Estimates for ideal, clean interfaces

Compound & Theory & Remark & Work of interfacial separation [J/m²] \\
\hline
orthorhombic Ru5Si3(010) on an orthorhombic Ca2Ge(001) substrate & surrogate r2SCAN+rVV10 & this method failed a lab check: work of separation & 2.43 \\
I4/mmm TiH2(101) on P-62m Pd2Si(10-10) & surrogate r2SCAN+rVV10 & - & 2.23 \\
cubic ZrB12(111) on a hexagonal WSe2(0001) substrate & surrogate r2SCAN+rVV10 & this method failed a lab check: work of separation & 0.41 \\
rhombohedral Bi(0001) on a bct In(001) substrate & surrogate r2SCAN+rVV10 & - & 0.57 \\
Pm-3n Nb3Au(110) on Pna21 ZnGeN2(010) & surrogate r2SCAN+rVV10 & this method failed a lab check: work of separation & 3.6 \\
MgCu2-type YPt2(110) on a cubic SrN2O6(110) substrate & surrogate r2SCAN+rVV10 & this method failed a lab check: work of separation & 1.55 \\
hexagonal Cd(0001) on a tetragonal Sn(100) substrate & surrogate r2SCAN+rVV10 & - & 0.88 \\
orthorhombic MoO3(100) on a trigonal Tm2O2S(0001) substrate & surrogate r2SCAN+rVV10 & - & 0.38 \\